Surrogate-model predictions

compound, symmetry, case, functional, remark, result
quartz-type GeO2, -, nearest-neighbor pair of substitutional Si on the Ge sublattice and Fe on the Ge site, estimated HSE06, -, pair binding energy (Fe_Ge(+2) + Si_Ge(0) → Fe_Ge–Si_Ge(+2)) 0.11 eV
hexagonal GaN, -, O_N substitution next to a Na_i interstitial, ML-estimated HSE06, -, neutral-state association energy -0.22 eV
wurtzite ZnO, -, P-on-Zn substitution with substitutional Li on the Zn site as its nearest neighbour, surrogate HSE06, -, E_B (neutral) 3.14 eV
beta-Si3N4, -, one Ga atom in place of a host Si atom and Na occupying one Si site on neighbouring sites, surrogate HSE06, shallow levels aren't counted, depth of the -1/-2 level below the CBM 4.18 eV
α-Al2O3, -, Nb_Al-Sb_Al complex, ML-predicted HSE06, -, binding energy (positive if they attract) (between neutral defects) 0.79 eV
CuAu-I ordered InGaAs2, P-4m2, "As monovacancy in the first coordination shell of substitutional Ge on the In site, an ordered alloy", ML-HSE06, -, binding energy (positive if they attract) (between neutral defects) -0.05 eV
"SiGe, ordered as zinc blende (the real alloy is random)", -, Sn on Ge's site next to interstitial Na, ML-predicted HSE06, -, binding energy (positive if they attract) (Sn_Ge(0) + Na_i(+1) → Sn_Ge–Na_i(+1)) 0.11 eV
MgO, -, "+1 state of vacancy-mediated As_O (V_O partner), rock-salt", estimated HSE06, -, migration barrier 3.44 eV
rhombohedral perovskite LaAlO3, -, Si-on-Al substitution and In on the La sublattice side by side, ML-estimated HSE06, shallow levels aren't counted, ε(+2/+1) measured down from the conduction band edge 5.31 eV
silicon, -, Mn_i defect and H at an interstitial site on neighbouring sites, estimated HSE06, -, pair binding energy (H_i(0) + Mn_i(+1) → H_i–Mn_i(+1)) 1.93 eV
zinc-blende InP, -, complex of sulfur on the phosphorus site and a Cr_i interstitial, ML-predicted HSE06, shallow levels aren't counted, ε(+2/+1) measured down from the conduction band edge 0.75 eV
β-Ga2O3, -, nearest-neighbour pair of Sr on the Ga sublattice and Cu substituting for Ga, ML-estimated HSE06, -, stabilization energy of the pair in Cu_Ga(+1) + Sr_Ga(0) → Cu_Ga–Sr_Ga(+1) 0.8 eV
monoclinic HfO2, -, calcium atom occupying a hafnium site paired with an iron atom occupying a hafnium site, surrogate HSE06, -, binding energy (positive if they attract) (between neutral defects) 0.72 eV
TiO2, I41/amd, "interstitial tantalum diffusion, anatase, charge +5", ML-estimated r2SCAN, -, migration barrier 2.32 eV
BeO, P63mc, "P hopping via vacancies, wurtzite, on O's site, paired with a vacancy of O, charge -1", estimated HSE06, -, migration barrier 5.49 eV
monoclinic ZrO2, -, Mo_Zr substitutional defect as a nearest neighbour of the W_Zr substitutional defect, ML-HSE06, shallow levels aren't counted, +3/+2 level relative to the VBM 2.7 eV
SnO, P4/nmm, "migration of interstitial Cr, tetragonal, charge +1", ML-r2SCAN, -, long-range migration barrier 0.64 eV
rock-salt TiC, -, Ga on C moving with a neighbouring V_C, ML-estimated r2SCAN, -, kinetic barrier to long-range diffusion 4.68 eV
zinc-blende AlAs, -, Cu on the Al sublattice and the Ba-on-Al substitution side by side, ML-predicted HSE06, -, binding energy (positive if they attract) (Fermi level at the valence band's top) 0.57 eV
InGaZnO4, P2/m, "Ag substituting for Ga next to Mg in place of one Zn atom, an ordered alloy", ML-predicted HSE06, shallow levels aren't counted, transition level above valence band (-1/-2) 1.48 eV
Ge, Fd-3m, "vacancy-assisted Te on Ge sites (with V_Ge) in the 0 charge state, diamond-cubic", ML-estimated HSE06, -, long-range migration barrier 1.21 eV
2H-MoS2, P63/mmc, Ti on the Mo sublattice next to an interstitial Fe atom, ML-estimated HSE06, -, "energy lowering upon pairing, Ti_Mo(-2) + Fe_i(+1) → Ti_Mo–Fe_i(-1) 1.14 eV"
cubic Y2O3, Ia-3, F_O-Li_i complex, surrogate HSE06, -, binding energy (Fermi level at the conduction band's bottom) 0.13 eV
ZnS, -, "+1 state of Co atom at an interstitial site, zinc-blende", ML-r2SCAN, -, kinetic barrier to long-range diffusion 0.61 eV